- K$_{0.5}$Ag$_{0.5}$NbO$_{3}$/BaSnO$_{3}$ heterostructure on a (001) BaSn$_{0.75}$Ge$_{0.25}$O$_{3}$ substrate: an ML model of a dielectric-dependent hybrid with spin–orbit coupling (remark: this method failed a lab check) conduction band offset ΔE$_{c}$ (positive if lower in K$_{0.5}$Ag$_{0.5}$NbO$_{3}$) -0.11 eV
- Sr2Mg4Al7InN12 (P4/m): ML-HSE06 estimated band-gap energy 3.63 eV
- lead zirconium sulfide (Pb$_{2}$ZrS$_{4}$) (Pbam), Al$_{S}$ defect: ML-r2SCAN with HSE06 band edges (remark: further charges may be stable) trap level E$_{t}$ − E$_{v}$ (+/0) 1.24 eV
- β-Al$_{0.75}$Ga$_{1.25}$O$_{3}$/β-Al$_{0.5}$In$_{0.25}$Ga$_{1.25}$O$_{3}$ heterostructure on a (010) β-In$_{0.25}$Ga$_{1.75}$O$_{3}$ substrate: an ML model of a dielectric-dependent hybrid with spin–orbit coupling (remark: this method failed a lab check) conduction band offset ΔE$_{c}$ (positive if lower in β-Al$_{0.75}$Ga$_{1.25}$O$_{3}$) -0.48 eV
- rock-salt HoAs(100)/skutterudite CoSb$_{3}$(110) contact: ML-r2SCAN+rVV10 with HSE06 band edges (remark: this method failed a lab check; 4f levels left out) E$_{c}$ − E$_{F}$ at the interface 0.67 eV
- 41.8Al$_{2}$O$_{3}$–53.9SiO$_{2}$–4.3TiO$_{2}$ glass (mol%): an ML model of a learned potential mass density 2.59 g/cc
- Ta$_{2}$AlGa$_{2}$OsO$_{12}$ (P$\bar{1}$), (11$\bar{1}$)-oriented surface: ML-r2SCAN ionization potential 6.61 eV
- Th$_{5}$Co$_{6}$GeTe$_{12}$ (P4/mmm), (001)-oriented surface: ML-r2SCAN surface energy 0.33 J/m2
- In-Mn-Sn compound InMnSn (I4/mmm): ML-r2SCAN estimated band-gap energy 0.00 eV
- Sr2Mn2O5N (P21/m): ML-r2SCAN elastic shear modulus 55 GPa
- strontium calcium platinum sulfide (Sr$_{2}$Ca$_{4}$Pt$_{4}$S) (Pmc2$_{1}$): ML-r2SCAN elastic shear modulus 24.9 GPa
- K$_{2}$Si$_{8}$TeSO$_{19}$ (R3m): ML-HSE06 ε$_{∞}$ 2.38
- LaIr5 on AlGaSb2(001): ML-r2SCAN interface energy E$_{int}$ -0.64 J/m2
- rubidium magnesium hydride (Rb$_{3}$MgH$_{5}$) (I4/mcm): ML-r2SCAN elastic shear modulus 10.0 GPa
- Zr-Pd-Sn compound ZrPd$_{6}$Sn (Fm$\bar{3}$m): ML-r2SCAN estimated band-gap energy 0.00 eV
- InPO$_{3}$ (Pnma): ML-PBE0 estimated band-gap energy 3.97 eV